Predictions of a model fitted to DFT for possibly hypothetical materials (not simulated directly):

W(110)/MoSi-ended Mo3Si(001) stack by ML-r2SCAN+rVV10 (remark: this method failed a lab check) → work of separation 4.9 J/m²
Nb(110)/VB(111) stack by ML-r2SCAN+rVV10 (remark: this method failed a lab check) → work of separation 5.0 J/m²
Zn(0001)/SrMoO3(110) stack by ML-r2SCAN+rVV10 (remark: this method failed a lab check) → work of separation 1.0 J/m²
Al(111)/B2O3(01−11) stack by ML-r2SCAN+rVV10 (remark: this method failed a lab check) → work of separation 0.2 J/m²
Ca(001)/KBr(110) stack by ML-r2SCAN+rVV10 (remark: this method failed a lab check) → work of separation 0.3 J/m²
Rh(111)/B-ended Ta2B(001) stack by ML-r2SCAN+rVV10 (remark: this method failed a lab check) → work of separation 5.4 J/m²
Mg(0001)/Si-ended La2SiO5(010) stack by ML-r2SCAN+rVV10 (remark: this method failed a lab check) → work of separation 0.7 J/m²
In(101)/YF3(111) stack by ML-r2SCAN+rVV10 (remark: this method failed a lab check) → work of separation 0.4 J/m²
Pd(111) on BaSO4(100) (baryte structure) by ML-r2SCAN+rVV10 (remark: this method failed a lab check) → work of separation 0.6 J/m²
Pt(001)/ZrSi(210) stack by ML-r2SCAN+rVV10 (remark: this method failed a lab check) → work of separation 4.9 J/m²
Hf(0001)/MoN(0001) stack by ML-r2SCAN+rVV10 (remark: this method failed a lab check) → work of separation 5.6 J/m²
Au(001) on RhSi(110) (FeSi structure) by ML-r2SCAN+rVV10 (remark: this method failed a lab check) → work of separation 2.4 J/m²
Pt3Sn(111)/ZrN(001) stack by ML-r2SCAN+rVV10 (remark: this method failed a lab check) → work of separation 3.0 J/m²
Co(0001)/NiGe(210) stack by ML-r2SCAN+rVV10 (remark: this method failed a lab check) → work of separation 2.9 J/m²
Sr(111)/ZnO(11−20) stack by ML-r2SCAN+rVV10 (remark: this method failed a lab check) → work of separation 1.7 J/m²
AgMg(110)/Ta-ended Ta2AlC(0001) stack by ML-r2SCAN+rVV10 (remark: this method failed a lab check) → work of separation 3.2 J/m²
NiAl(110)/PbF2(111) stack by ML-r2SCAN+rVV10 (remark: this method failed a lab check) → work of separation 0.8 J/m²
Ag(111) on VN(001) (rock salt structure) by ML-r2SCAN+rVV10 (remark: this method failed a lab check) → work of separation 1.3 J/m²
Pb(111) on TiO2(101) (anatase structure) by ML-r2SCAN+rVV10 (remark: this method failed a lab check) → work of separation 0.4 J/m²
Hf(0001)/Pt2Si(101) stack by ML-r2SCAN+rVV10 (remark: this method failed a lab check) → work of separation 4.1 J/m²
Pd(001)/C49-structured TiSi2(111) stack by ML-r2SCAN+rVV10 (remark: this method failed a lab check) → work of separation 4.3 J/m²
Cd(0001) on TaN(001) (rock salt structure) by ML-r2SCAN+rVV10 (remark: this method failed a lab check) → work of separation 1.4 J/m²
Pt3Sn(111)/ZrC(110) stack by ML-r2SCAN+rVV10 (remark: this method failed a lab check) → work of separation 3.9 J/m²
Mg(0001)/Al-ended LiAlO2(101) stack by ML-r2SCAN+rVV10 (remark: this method failed a lab check) → work of separation 1.3 J/m²